Estimates, from a fitted model

For each compound: ML-estimated fusion temperature [K]; ML-estimated formation enthalpy [eV atom⁻¹]; ML-estimated volume per atom [Å³]
TaRhBi (F-43m): 1500 -0.17 19.75
As4HfNa8: 1200 -0.66 25.3
Ta0.65Mo0.35: 2900 -0.14 17.11
Al3Fe7: 1600 -0.21 12.31
NdBe6: 1900 -0.16 11.58
HoSb5: 1000 -0.41 28.8
V0.84O0.16: 1900 -0.66 12.53
Ho26Ti8Al9: 1300 -0.26 25.4
K2Sc2MgTeSe4: 1400 -1.66 27.0
Rb3PdF5: 970 -2.51 19.53
In0.21Sb0.79S: 930 -0.37 24.9
Ag3TaF8: 760 -2.27 14.21
RbAg: 580 0.06 39.6
Rb3BiBr6: 810 -1.48 38.7
KPd2 (Imma): 1200 -0.14 20.1
CeO3: 1700 -2.86 13.18
Cu13V9: 1400 0.07 12.64
Na2HgGeS4: 1000 -0.80 24.0
RbYF4 (I41/a): 1200 -3.98 16.91
Dy2Ti4O11: 2000 -3.52 11.67
K0.28Cs0.72Cl: 890 -2.29 35.2
TeO4: 660 -0.46 13.43
TbAs2: 1600 -1.09 21.8
GdGaS3 (P63cm, no. 185): 1400 -1.64 21.9
Bi2Cu: 630 0.05 24.6
BaHfF6: 1100 -4.14 14.55
OClBr: 230 -0.06 24.4
Tb2SeO: 2400 -2.65 18.83
Sr2B2S5: 1200 -1.40 22.4
La4In: 1200 -0.31 34.5
AsCd5: 560 -0.01 23.2
YbMg (Pm-3m, no. 221): 960 -0.14 30.0